According to ML-r²SCAN, Ba5SiO4Br6 (C2/c, #15) has a mean electron mass of 0.46 m_e.

At the ML-r2SCAN+rVV10 level, Na3PaSe4 (Cmmm, #65) shows a mean electron mass of 9.8 m_e.

At the ML-r2SCAN+rVV10 level, C8H9NS (P21/c) shows a mean electron mass of 4.1 m_e.

According to ML-r2SCAN+U, Co2Sn3O8 (P63mc, #186) has a mean electron mass of 0.30 m_e.

According to ML-r2SCAN+rVV10, C16H24Br2Se4O2S2 (P-1, #2) has a mean electron mass of 3.0 m_e.

According to ML-r²SCAN, GdSc4TaAl2O13 (P-1, #2) has a mean electron mass of 9.8 m_e.

At the ML-r2SCAN+rVV10 level, LuH2As3O10·2H2O (P2/c, #13) shows a mean electron mass of 0.52 m_e.

At the ML-r2SCAN+rVV10 level, BPdPt2F13 (C2/c, #15) shows a mean electron mass of 7.1 m_e.